Estimates for ideal, clean interfaces

Calculations on I-42d MgGeP2(001) on I4/mmm K2MgH4(001) with estimated r²SCAN+rVV10 yield a work of separation of 1.12 J/m².
With estimated r²SCAN+rVV10, we obtain for Ti3AlN(100) on MgAl2O4(100) (remark: this method failed a lab check: work of separation) a work of separation of 2.45 J/m².